A fitted model's guesses for materials that may not exist (not simulated directly):

We ran ML-r2SCAN meta-GGA on monoclinic Pb₃MoO₆ (C2/c, monoclinic) and found that its r2SCAN high-frequency relative permittivity is 5.02.

We ran ML-HSE06 hybrid DFT on Ca2Fe5Cl2F14 (P21) and found that its high-frequency dielectric constant ε_∞ is 2.45.